Calculated results with some random noise added

diamond cubic Si (Fd-3m), Al on Si's site next to Al on Si's site / approximate hybrid DFT (HSE06) / trap level Et − Ev (0/-): 0.39 eV
orthorhombic NiSi (nickel monosilicide) (Pnma), migration of the Ge(Ni)–v(Ni) pair, orthorhombic / approximate DFT (r2SCAN) / E_mig along [0 1 0]: 2.54 eV
cuprite copper(I) oxide, vacancy-Mg pair (v(O)–Mg(Cu)) / approximate hybrid DFT (HSE06) (remark: Mg_Cu–v_O(0) has rearranged away from the named sites) / trap level Et − Ev (0/-): 1.63 eV
α-quartz GeO2 (P3121), Al on Ge's site next to Si on Ge's site / approximate hybrid DFT (HSE06) / binding energy of the complex for Al(Ge)⁺ + Si(Ge)⁰ → (Al(Ge)–Si(Ge))⁺ (positive means attraction): -0.43 eV
ZrSiO4 (I41/amd), F migration by the interstitial mechanism, zircon-type, charge -1 / approximate DFT (r2SCAN) / E_mig along [0 0 1]: 0.29 eV
diamond (carbon), H-vacancy pair (H(i)–v(C)) / approximate hybrid DFT (HSE06) / trap level Et − Ev (-/2-): 3.78 eV
β-gallium(III) oxide, Si-F pair (Si(Ga)–F(O)) / approximate hybrid DFT (HSE06) / binding energy of the complex for F(O)⁺ + Si(Ga)⁺ → (F(O)–Si(Ga))²⁺ (positive means attraction): -0.88 eV
monoclinic hafnia (P21/c), N-H pair (N(i)–H(i)) / approximate hybrid DFT (HSE06) (remark: H_i–N_i can rearrange into a lower defect; N_i can rearrange into a lower defect) / binding energy of the complex for H(i)⁺ + N(i)⁻ → (H(i)–N(i))⁰ (positive means attraction): 0.66 eV
wurtzite aluminum nitride, Si-Ge pair (Si(Al)–Ge(Al)) / approximate hybrid DFT (HSE06) / binding energy of the complex for neutral defects (positive means attraction): 2.02 eV
alpha-aluminum oxide, O-H pair (O(i)–H(i)) / approximate hybrid DFT (HSE06) / binding energy of the complex for H(i)⁺ + O(i)⁺ → (H(i)–O(i))²⁺ (positive means attraction): -0.47 eV
monoclinic ordered Hf0.5Zr0.5O2 (Pc), Au interstitial migration, ordered ferroelectric, 1- charge state / approximate DFT (r2SCAN) (remark: In r2SCAN a form with the displaced host atom further from the guest, or the host further rearranged, lies up to 0.1 eV below the lowest compact form) / E_mig along [1 0 0]: 1.08 eV
cubic MgO (magnesium oxide) (Fm-3m), H-H pair (H(i)–H(i)) / approximate hybrid DFT (HSE06) / trap depth Ec − Et (2+/0): 2.92 eV
zinc-blende gallium arsenide (F-43m), vacancy-Si pair (v(Ga)–Si(Ga)) / approximate hybrid DFT (HSE06) (remark: v_Ga can rearrange into a lower defect) / binding energy of the complex for Si(Ga)⁺ + v(Ga)³⁻ → (Si(Ga)–v(Ga))²⁻ (positive means attraction): 0.66 eV
4H-SiC (P63mc), Ge on Si's site next to Ge on Si's site / approximate hybrid DFT (HSE06) / binding energy of the complex for neutral defects (positive means attraction): 0.08 eV
α-gallium nitride, Sc-Cd pair (Sc(Ga)–Cd(Ga)) / approximate hybrid DFT (HSE06) / trap level Et − Ev (0/-): 0.32 eV
beta-silicon nitride (P63/m), vacancy-Hf pair (v(N)–Hf(Si)) / approximate hybrid DFT (HSE06) / binding energy of the complex for Hf(Si)⁰ + v(N)⁻ → (Hf(Si)–v(N))⁻ (positive means attraction): 2.27 eV